- rubidium magnesium fluoride (Pm-3m): ML-r2SCAN shifted to the HSE06 gap RI (long-wavelength limit) 1.462
- B₁₀H₁₄F₂O₆S₂ (P2₁/c): ML-r2SCAN+rVV10 shifted to the HSE06 gap RI (long-wavelength limit) 1.63
- NaCeGa2Cl6 (R3): ML-r2SCAN+U shifted to the HSE06 gap RI (long-wavelength limit) 1.73
- WGeO₄ (R3): ML-r2SCAN+U shifted to the HSE06 gap RI (long-wavelength limit) 2.23